Estimated by a model fitted to DFT

compound, space group, case, theory, remark, result
diamond-cubic Ge, Fd-3m, Ge vacancy immediately neighbouring one Bi atom in place of a host Ge atom, ML-HSE06, shallow levels aren't counted, transition level above valence band (0/-1) 0.18 eV
bulk 2H-MoS2, -, complex of substitutional Ge on the Mo sublattice and a missing S atom, surrogate HSE06, -, defect-pair binding energy for Ge_Mo(0) + v_S(0) → Ge_Mo–v_S(0) 0.67 eV
SiC, F-43m, "Bi_C–V_C pair, q = +1, 3C", ML-HSE06, -, diffusion barrier 6.92 eV
cubic Y2O3, Ia-3, Mg_Y substitution paired with a H atom at an interstitial site, ML-estimated HSE06, -, binding energy (positive if they attract) (Mg_Y(-1) + H_i(+1) → Mg_Y–H_i(0)) 0.68 eV